crystal  space group  case  theory  ionization potential (IP) [eV]
monoclinic AgBi3O6(010) slab  P2_1/c  -  ML-r2SCAN+rVV10  5.6
Cs3Al3Si20  Pm-3n  (210) surface  ML-r²SCAN  3.8
monoclinic C15H12O2(10-1) slab  P2_1  -  ML-r2SCAN+rVV10  5.2
trigonal YGeTe3(2-1-14) slab  P-31c  -  ML-r²SCAN  5.5
rhombohedral Sr6MgSn(FeO3)6(10-11) slab  R-3  -  ML-r²SCAN  4.4
monoclinic Lu2NiO5(110) slab  C2/c  -  ML-r²SCAN  5.6
tetragonal MgAl2GeN4(102) slab  I-42m  -  ML-r²SCAN  5.2
orthorhombic Ba3TeSe2(013) slab  Immm  -  ML-r2SCAN+rVV10  4.4
tetragonal SrH(OH)  P4/nmm  (001) face  ML-r²SCAN  4.6
monoclinic SbAsS3(010) slab  P2_1/c  -  ML-r2SCAN+rVV10  5.9
monoclinic GaAsO3(20-1) slab  C2/c  -  ML-r2SCAN+rVV10  6.5
tetragonal LiAl2PSe2(001) slab  I-4m2  -  ML-r²SCAN  4.1